A fitted model's guesses for possibly hypothetical materials (not simulated directly).

ML-DFT-r2SCAN run on Au in Fm-3m, dilute Si solute finished: solution energy relative to the elemental solute = 0.98 eV
ML-r2SCAN+rVV10 run on film of Dy (0001) on RuAl (110), lattice match 2 (remark: this method failed a lab check) finished: separation work = 3.76 J m⁻²
ML-DFT-r2SCAN run on amorphous Co0.32Fe0.17B0.24P0.27 (remark: a learned potential made the glass; the modulus is about 15% above a fully relaxed glass's) finished: elastic modulus (E) = 179 GPa
ML-DFT-r2SCAN run on LiP3 in P1 finished: m_e* = 0.59 m0
ML-DD-RSH-CAM run on InBiBa2Te5 in Cmc21, Bi_In (remark: further charges may be stable) finished: (+/0) level relative to the valence band maximum = 0.06 eV
ML-DFT-r2SCAN run on Ca2SiO4 (C2S) in Pnma, (100)-oriented surface, from the bulk band edges finished: ionization potential (IP) = 4.64 eV
an ML model of a dielectric-dependent hybrid with spin–orbit coupling run on junction between LaLu0.5Sc0.5O3 and AgNbO3, strained to KTaO3 (001) (remark: this method failed a lab check) finished: valence band offset (first layer relative to the second layer) = -0.47 eV
ML-DFT-r2SCAN run on amorphous La42Ta42As16 oxide (remark: a learned potential made the glass) finished: predicted E_g including tail states = 3.93 eV